Machine-learning estimates (not calculations):

ML-r2SCAN meta-GGA run on Ca₃Ge₂B₆O₁₆ (space group P1̄) finished: maximum phonon wavenumber = 1425 cm⁻¹